formula	symmetry	case	functional	remark	result
1L-SnS2 on an In (001) electrode	-	-	ML-r2SCAN+rVV10 with HSE06 band edges	this method failed a lab check	electron barrier 0.20 eV
ScIn3–Ge (100) interface	-	-	ML-r2SCAN with HSE06 band edges	this method failed a lab check	electron barrier 0.24 eV
HgLa3SrBaGe3	I4/mmm	neutral Hg vacancy, Hg-rich	ML-r²SCAN	-	formation energy 1.09 eV
ZnRb2Ge2O6	C2221	-	ML-HSE06	-	electronic permittivity 2.72
1L-SnS2 on a TaS2 electrode	-	-	ML-r2SCAN+rVV10 with HSE06 band edges	this method failed a lab check	electron barrier 1.11 eV
ordered Cd0.25Mg0.75Te (110) surface	P-43m	-	an ML model of the study of adsorption in HSE06+D4 (starting from r2SCAN+rVV10's structures)	-	adsorption energy of S by HSE06+D4 0.05 eV
RuSr2Si2	C2/m	-	ML-r2SCAN+rVV10	-	bulk modulus 48.0 GPa
Ba10Ge3Se7	P4/m	-	ML-r2SCAN+rVV10	-	plasma frequency 0.95 eV